Surrogate-model predictions

According to ML-HSE06, O-site I adjacent to O-site S in A-La2O3 (remark: shallow levels aren't counted) has a (5+/3+) CTL above the VBM of 1.37 eV.
According to ML-HSE06, Mg-site Ga adjacent to Mn at an interstitial site in periclase (MgO) (remark: shallow levels aren't counted) has a (0/-) CTL above the VBM of 5.62 eV.
According to ML-estimated HSE06, interstitial Na next to interstitial Na in alpha-quartz SiO2 in P3221 has a binding energy (Na_i[-] + Na_i[+] → (Na_i-Na_i)[0], energy released on pairing) of 2.23 eV.
At the estimated r2SCAN level, B migration by the vacancy mechanism in HfO2 in P21/c (monoclinic, on Hf's site, paired with a vacancy of Hf, charge -5) shows a migration barrier of 2.29 eV.
At the ML-predicted HSE06 level, Si-site Ca adjacent to Si-site Sc in beta-Si3N4 in P63/m (remark: shallow levels aren't counted) shows a (2-/3-) CTL above the VBM of 2.62 eV.
According to ML-predicted HSE06, Li on Zr's site next to Ti on Hf's site in HfZrO4 in Pc (an ordered alloy) (remark: shallow levels aren't counted) has a (+/0) CTL above the VBM of 0.66 eV.
According to estimated HSE06, As on Ge's site next to interstitial Li in zinc-blende SiGe in F-43m (an ordered alloy) (remark: shallow levels aren't counted) has a (2+/0) CTL below the CBM of 0.27 eV.
According to estimated HSE06, Ca on Ga's site next to Nb on Ga's site in beta-Ga2O3 in C2/m has a binding energy (Ca_Ga[-] + Nb_Ga[0] → (Ca_Ga-Nb_Ga)[-], energy released on pairing) of 0.12 eV.
According to estimated r2SCAN, Si-vacancy-assisted migration of Si-site Zn in SiC in P63mc (4H, 2+ charge state) has a migration barrier of 3.84 eV.
According to ML-predicted HSE06, O-site As adjacent to O-site S in cubic Sc2O3 has a binding energy (As_O[3+] + S_O[2+] → (As_O-S_O)[5+], energy released on pairing) of 0.83 eV.
At the ML-estimated HSE06 level, In-site Sc adjacent to In-site Zr in bixbyite In2O3 shows a binding energy (Sc_In[0] + Zr_In[+] → (Sc_In-Zr_In)[+], energy released on pairing) of 0.08 eV.
According to estimated r2SCAN, F migration by the interstitial mechanism in GaSb in F-43m (zinc-blende, charge +1) has a migration barrier of 0.87 eV.
At the ML-predicted HSE06 level, Na at an interstitial site adjacent to Ni at an interstitial site in ZB InP shows a binding energy (Na_i[+] + Ni_i[0] → (Na_i-Ni_i)[+], energy released on pairing) of 0.12 eV.
At the ML-predicted r2SCAN level, He migration by the interstitial mechanism in ZnTe in F-43m (zinc-blende, charge 0) shows a migration barrier of 0.66 eV.
According to estimated HSE06, Al on Zn's site next to P on O's site in wurtzite ZnO in P63mc (remark: shallow levels aren't counted) has a (2+/+) CTL above the VBM of 0.41 eV.
According to ML-predicted HSE06, a gallium divacancy in InGaZnO4 in P2/m (ordered alloy) has a binding energy (Va_Ga[3-] + Va_Ga[2-] → (Va_Ga-Va_Ga)[5-], energy released on pairing) of -1.28 eV.
At the ML-predicted HSE06 level, Ti-site Be adjacent to Ti-site K in anatase TiO2 in I41/amd (remark: shallow levels aren't counted) shows a (-/3-) CTL above the VBM of 1.57 eV.
According to ML-estimated HSE06, a substitutional Sn impurity adjacent to Mn at an interstitial site in Si-I (remark: shallow levels aren't counted) has a (2+/+) CTL above the VBM of 0.34 eV.
At the ML-estimated HSE06 level, O-site Se adjacent to Ni at an interstitial site in θ-Al2O3 in C2/m shows a binding energy (E_F = E_v + E_g/2, energy released on pairing) of 0.39 eV.
According to estimated HSE06, Na at an interstitial site adjacent to Ni at an interstitial site in sinoite (Si2N2O) (remark: shallow levels aren't counted) has a (+/-) CTL above the VBM of 4.85 eV.
At the ML-r2SCAN level, O-vacancy-assisted migration of O-site Cl in ZrO2 in P42/nmc (tetragonal, 1+ charge state) shows a migration barrier of 2.43 eV.
At the ML-estimated HSE06 level, Nb migration by the vacancy mechanism in CaF2 in Fm-3m (fluorite-type, on Ca's site, paired with a vacancy of Ca, charge -2) shows a migration barrier of 2.27 eV.
At the ML-predicted HSE06 level, Al on Ce's site next to interstitial vanadium (V, which isn't a vacancy) in ceria (CeO2) in Fm-3m shows a binding energy (Al_Ce[-] + vanadium_i[3+] → (Al_Ce-vanadium_i)[2+], energy released on pairing) of 1.77 eV.
At the estimated HSE06 level, Ga-site Ca adjacent to As-site O in cubic GaAs (remark: shallow levels aren't counted) shows a (0/2-) CTL above the VBM of 1.26 eV.
According to ML-HSE06, Cl on N's site next to a vacancy of Al in wurtzite AlN in P63mc has a binding energy (Cl_N[2+] + Va_Al[2-] → (Cl_N-Va_Al)[0], energy released on pairing) of 4.38 eV.
According to ML-HSE06, Sn on the O site adjacent to Li at an interstitial site in tetragonal rutile SnO2 (remark: shallow levels aren't counted) has a (7+/5+) CTL above the VBM of 0.59 eV.
At the estimated HSE06 level, Hf on B's site next to S on N's site in h-BN in P63/mmc shows a binding energy (Hf_B[0] + S_N[+] → (Hf_B-S_N)[+], energy released on pairing) of 0.79 eV.
According to ML-estimated HSE06, a vacancy of Ge next to interstitial Ni in α-quartz GeO2 in P3121 has a binding energy (Fermi level at the host's own trapped hole's level, energy released on pairing) of 0.87 eV.
According to ML-predicted HSE06, Ge-vacancy-assisted migration of Ge-site Ru in Ge in Fd-3m (diamond-cubic, neutral charge state) has a migration barrier of 1.58 eV.
According to ML-r2SCAN, interstitial F diffusion in SrTiO3 in I4/mcm (tetragonal, 1+ charge state) has a migration barrier of 1.74 eV.
According to ML-HSE06, W-site As adjacent to S-site Se in tungstenite (WS2) in P63/mmc has a binding energy (As_W[-] + Se_S[0] → (As_W-Se_S)[-], energy released on pairing) of -0.02 eV.
According to ML-predicted HSE06, Si on C's site next to interstitial Na in C in Fd-3m has a binding energy (Si_C[0] + Na_i[+] → (Si_C-Na_i)[+], energy released on pairing) of -0.18 eV.